Estimated by a model fitted to DFT

At the ML-estimated r²SCAN+rVV10 level, TiRe (110) on a ThNiSn (110) substrate (remark: this method failed a lab check: work of separation) shows a work of separation (WoS) of 3.37 J m-2.
According to ML-estimated r²SCAN+rVV10, Sn (110) on a V3B4 (001) substrate has a work of separation (WoS) of 3.08 J m-2.
According to ML-estimated r²SCAN+rVV10, Tc (10-10) on a BiSe2 (10-1) substrate (remark: this method failed a lab check: work of separation) has a work of separation (WoS) of 2.97 J m-2.
At the ML-estimated r²SCAN+rVV10 level, Fm-3m Ca(100) on I4/mcm Mo2B(001) shows a work of separation (WoS) of 2.5 J m-2.